{"compound": "amorphous germanium-silicon-antimony-tellurium (12 at.% Ge, 30 at.% Si, 34 at.% Sb and 24 at.% Te)", "method": "ML-r2SCAN+rVV10", "remark": "a learned potential made the glass", "density [g/cm³]": 5.04}
{"compound": "cobalt-tantalum-niobium amorphous alloy (60 at.% Co, 28 at.% Ta and 12 at.% Nb)", "method": "ML-r2SCAN meta-GGA", "remark": "a learned potential made the glass", "density [g/cm³]": 11.96}
{"compound": "a-Hf28.7Y7.1Zr3.5O32.2N28.5", "method": "ML-r2SCAN+rVV10", "remark": "a learned potential made the glass", "density [g/cm³]": 8.72}
{"compound": "amorphous Ge8Sb6S49Te37", "method": "ML-r2SCAN+rVV10", "remark": "a learned potential made the glass", "density [g/cm³]": 4.16}
{"compound": "a-Hf26Nb3.7Bi3.7O66.7", "method": "ML-r2SCAN+rVV10", "remark": "a learned potential made the glass", "density [g/cm³]": 8.84}
{"compound": "a-Ga16.1Sn8.5W5.5Zr4.1O65.8", "method": "ML-r2SCAN+rVV10", "remark": "a learned potential made the glass", "density [g/cm³]": 5.88}
{"compound": "amorphous Co36Fe36Ge18Ta10", "method": "ML-r2SCAN meta-GGA", "remark": "a learned potential made the glass", "density [g/cm³]": 9.56}
{"compound": "amorphous In81C19 oxide", "method": "ML-r2SCAN+rVV10", "remark": "a learned potential made the glass", "density [g/cm³]": 6.36}
{"compound": "amorphous In35La35Bi30 oxide", "method": "ML-r2SCAN+rVV10", "remark": "a learned potential made the glass", "density [g/cm³]": 7.03}
{"compound": "amorphous Cu64Al36 oxide", "method": "ML-r2SCAN+rVV10", "remark": "a learned potential made the glass", "density [g/cm³]": 4.55}
{"compound": "iron-calcium-aluminum-phosphorus amorphous alloy (80 at.% Fe, 8 at.% Ca, 3 at.% Al and 9 at.% P)", "method": "ML-r2SCAN meta-GGA", "remark": "a learned potential made the glass", "density [g/cm³]": 6.35}
{"compound": "amorphous Si87Al7Mg6 oxide", "method": "ML-r2SCAN+rVV10", "remark": "a learned potential made the glass", "density [g/cm³]": 2.29}
{"compound": "a-Hf16.7Ti9.7Zr7O66.7", "method": "ML-r2SCAN+rVV10", "remark": "a learned potential made the glass", "density [g/cm³]": 7.15}
{"compound": "a-Si18.9Ge9.6Al5.8O65.7", "method": "ML-r2SCAN+rVV10", "remark": "a learned potential made the glass", "density [g/cm³]": 2.72}
{"compound": "amorphous Hf62Si25Zr13 oxynitride with 16% N", "method": "ML-r2SCAN+rVV10", "remark": "a learned potential made the glass", "density [g/cm³]": 7.40}
{"compound": "a-Ta0.55La0.45O2.05", "method": "ML-r2SCAN+rVV10", "remark": "a learned potential made the glass", "density [g/cm³]": 7.29}
{"compound": "a-Hf21.7Si8.7Ti3O66.7", "method": "ML-r2SCAN+rVV10", "remark": "a learned potential made the glass", "density [g/cm³]": 7.01}
{"compound": "a-Ti20Ge14.5O59N6.6", "method": "ML-r2SCAN+rVV10", "remark": "a learned potential made the glass", "density [g/cm³]": 4.10}
{"compound": "iron-cobalt-boron amorphous alloy (86 at.% Fe, 3 at.% Co and 11 at.% B)", "method": "ML-r2SCAN meta-GGA", "remark": "a learned potential made the glass", "density [g/cm³]": 7.52}
{"compound": "amorphous Ta73Ni11Sr16", "method": "ML-r2SCAN meta-GGA", "remark": "a learned potential made the glass", "density [g/cm³]": 11.81}
{"compound": "a-Hf0.49Al0.25Sc0.14Ta0.12O1.86", "method": "ML-r2SCAN+rVV10", "remark": "a learned potential made the glass", "density [g/cm³]": 7.39}
{"compound": "a-B26.6La17.7O34N21.7", "method": "ML-r2SCAN+rVV10", "remark": "a learned potential made the glass", "density [g/cm³]": 4.57}
{"compound": "amorphous scandium-arsenic-selenium (6 at.% Sc, 11 at.% As and 83 at.% Se)", "method": "ML-r2SCAN+rVV10", "remark": "a learned potential made the glass", "density [g/cm³]": 4.26}
{"compound": "amorphous Ti37Al29Nb24Ta10 oxide", "method": "ML-r2SCAN+rVV10", "remark": "a learned potential made the glass", "density [g/cm³]": 4.44}
{"compound": "a-Si28.5Ga5.8O65.7", "method": "ML-r2SCAN+rVV10", "remark": "a learned potential made the glass", "density [g/cm³]": 2.52}
{"compound": "amorphous Si94Zr6 oxynitride with 8% N", "method": "ML-r2SCAN+rVV10", "remark": "a learned potential made the glass", "density [g/cm³]": 2.43}
{"compound": "a-Ge24.3Zr9O66.7", "method": "ML-r2SCAN+rVV10", "remark": "a learned potential made the glass", "density [g/cm³]": 4.24}
{"compound": "amorphous Si68Al18Zr14 oxide", "method": "ML-r2SCAN+rVV10", "remark": "a learned potential made the glass", "density [g/cm³]": 2.70}
{"compound": "amorphous germanium-tellurium-sulfur (42 at.% Ge, 23 at.% Te and 35 at.% S)", "method": "ML-r2SCAN+rVV10", "remark": "a learned potential made the glass", "density [g/cm³]": 4.21}
{"compound": "amorphous Sn48Zn45S7 oxide", "method": "ML-r2SCAN+rVV10", "remark": "a learned potential made the glass", "density [g/cm³]": 5.99}
{"compound": "amorphous lead-antimony-tellurium-selenium (32 at.% Pb, 21 at.% Sb, 17 at.% Te and 30 at.% Se)", "method": "ML-r2SCAN+rVV10", "remark": "a learned potential made the glass", "density [g/cm³]": 6.66}
{"compound": "titanium-zirconium-aluminum amorphous alloy (40 at.% Ti, 39 at.% Zr and 21 at.% Al)", "method": "ML-r2SCAN meta-GGA", "remark": "a learned potential made the glass", "density [g/cm³]": 5.17}